# Predictions of a model fitted to DFT for materials that may not exist (not simulated directly)

We ran ML-DFT-r2SCAN on the (110) Fe4Sr surface (space group C2/m) and found that its work function is 2.59 eV.
When P6/mmm MgB2(10-11) on Fm-3m Rb2O(100) is calculated with ML-r2SCAN+rVV10 with HSE06 band edges (remark: this method failed a lab check), the electron barrier is 2.08 eV.
When MoNb7N12 (space group Pm) is calculated with ML-DFT-r2SCAN, the shear modulus is 177 GPa.
When the Ge–Sb antisite pair in In2Ge4Sb (space group R-3m) (charge: 0) is calculated with ML-DFT-r2SCAN, the energy to exchange two nearby atoms is -0.01 eV.
When Ga2AsP(001) [zincblende (100)] on top of KLaTe2(0001), fit 2 is calculated with ML-r2SCAN+rVV10 with HSE06 band edges, the valence offset (film less substrate) is 0.71 eV.
When the (0001) GaHf4N3 surface (space group P63/mmc) is calculated with ML-RPBE, the adsorption energy of H by RPBE is -1.21 eV.
We ran ML-DFT-r2SCAN on the (130) surface of ScGeH (space group Cmcm) and found that its work function is 4.04 eV.
We ran an ML model of a dielectric-dependent hybrid + SOC on the SrZrO3–SrZrxTi1−xO3 (x = 0.25) heterointerface, (001) orientation, at the in-plane lattice constant of BiInO3 (remark: this method failed a lab check) and found that its hole barrier from the first layer into the second is -0.67 eV.